Surrogate-model predictions

crystal, functional, remark, work of separation [J/m²]
C2/m NbSb2(10-1) on P-3m1 Tm2O2S(0001), estimated r2SCAN+rVV10, this method failed a lab check: work of separation, 0.67